A machine-learned model estimated all of the following values to approximate the stated functional; they are not calculations or measurements. Some random noise has been added.

Turning to a C-on-O substitution neighboring a H-on-O substitution in wurtzite BeO, the estimated HSE06 binding energy (positive if they attract) (between neutral defects) amounts to 0.84 eV.
The segregation energy (negative when the best interface site is more stable than a site inside the semiconductor) that estimated r2SCAN assigns to interstitial Ti at an interface site in the YGa6/Si (111) stack (remark: an idealized interface) is -1.15 eV.
Result for a defect pair of Zn-site Ag and Zn-site Na (Ag_Zn–Na_Zn) in zinc-blende ZnS (F-43m, cubic), estimated HSE06 level, association energy (positive = bound) for neutral defects: about 0.5 eV.
Our estimated HSE06 estimate of the binding energy (positive if they attract) (between neutral defects) for a Mn_B-V_B pair in h-BN (P6₃/mmc) is about 2.5 eV.
In this work, the relaxed work of separation (impurity left on the energetically preferred surface) for the Sb (0001)/Zr-terminated aluminium diboride-structured ZrB2 (0001) interface with Cl at an areal density of 13.5 nm^-2 (remark: this method has passed no lab check, and failed one on pairs that react) at the estimated r2SCAN+rVV10 level is 0.87 J/m2.
Applied to Te substituting for Si at the junction of Mg and SiGe (110) (remark: an idealized interface), estimated r2SCAN gives the segregation energy as -1.7 eV.
Modelling the PdGe/Si (100) interface with Mo at an interstitial site (remark: an idealized interface) with estimated r2SCAN, one finds that the interfacial segregation energy (energy at the preferred interface site, taking the semiconductor interior as zero) is -1.63 eV.
